Surrogate-model predictions

Task: estimate the ML-estimated r2SCAN+rVV10 result for Pm-3m YMg(100) on I4/mmm TiGa3(101).
Answer: work of separation 2.81 J/m^2

Task: estimate the ML-estimated r2SCAN+rVV10 result for NdTe (100) [Fm-3m] deposited on Mo2B (101) [I4/mcm].
Answer: work of separation 2.28 J/m^2